These calculated values have been blurred a little, so none is exact

approximate r2SCAN gives interstitially diffusing Ar with charge 0 in GaN (wurtzite) a migration barrier (within the (0 0 1) plane) of 1.35 eV.